crystal; functional; free energy of grain boundary segregation [eV]
Pd dissolved in Al at 900 K; ML-r²SCAN; -0.36